Within ML-r2SCAN meta-GGA, MgCu2/ZnTe (001) is found to have an interface energy of 0.30 J/m2. Nb6C5 on Si(001) was studied in ML-r2SCAN meta-GGA, where its interface energy equals 1.31 J/m2. Hf2Ga3/InAs (001) was studied in ML-r2SCAN meta-GGA, where its interface energy equals 0.54 J/m2. Within ML-r2SCAN meta-GGA, Ti5Ge3 on AlP(110) is found to have an interface energy of 0.62 J/m2. Re/Si (001), with interfacial Sb was studied in ML-r2SCAN meta-GGA, where its interface energy equals 1.15 J/m2. Co2P/AlGaN2 (000-1) was studied in ML-r2SCAN meta-GGA, where its interface energy equals 2.20 J/m2. Sr/Ga2AsP (110) was studied in ML-r2SCAN meta-GGA, where its interface energy equals -2.07 J/m2. Within ML-r2SCAN meta-GGA, ZrVSi on 3C-SiC(110) is found to have an interface energy of 2.10 J/m2. Within ML-r2SCAN meta-GGA, Au5Sn on BP(001) is found to have an interface energy of 0.60 J/m2. Within ML-r2SCAN meta-GGA, YGa2/AlGaN2 (10-10) is found to have an interface energy of 1.01 J/m2. AuZn/AlGaN2 (0001) was studied in ML-r2SCAN meta-GGA, where its interface energy equals 1.07 J/m2. Hf2Si on InP(001) was studied in ML-r2SCAN meta-GGA, where its interface energy equals 0.16 J/m2.